Task: estimate the ML-DFT-r2SCAN result for a (201̄)-oriented surface of monoclinic yttrium silver sulfide (Y₆AgS₄) (space group C2/m).
Answer: DFT-r2SCAN OOH adsorption energy 1.2 eV

Q: What does ML-RPBE give for a (010)-oriented surface of orthorhombic copper zinc oxide (Cu₃ZnO₄) (space group Pmn2₁)?
A: The ΔE_N (RPBE) is 2.5 eV.

Task: estimate the ML-RPBE result for orthorhombic V-Ru-Rh compound V₂RuRh(012) surface (space group Amm2).
Answer: ΔE_C (RPBE) 1.2 eV

Task: estimate the ML-RPBE result for a (010)-oriented surface of orthorhombic thulium nickel germanide (TmNi₄Ge) (space group Cmmm).
Answer: ΔE_O (RPBE) -1.5 eV

Task: estimate the ML model of the study of adsorption in HSE06 (starting from r2SCAN's structures) result for a (101̄)-oriented surface of monoclinic barium nickel oxide (Ba₂NiO₃) (space group Cc).
Answer: fluorine adsorption energy calculated with the HSE06 hybrid functional -0.5 eV

Q: What does ML-RPBE give for monoclinic Zn-Ga compound Zn₅Ga₂(010) surface (space group C2/c)?
A: The ΔE_C (RPBE) is 3.7 eV.

Task: estimate the ML-RPBE result for the (031) surface of AgPd2 (space group Immm).
Answer: ΔE_O (RPBE) 1.6 eV

Q: What does ML-DFT-r2SCAN give for the (10-11) surface of NiSe (space group P-6m2)?
A: The C adsorption energy (r2SCAN) is 3.8 eV.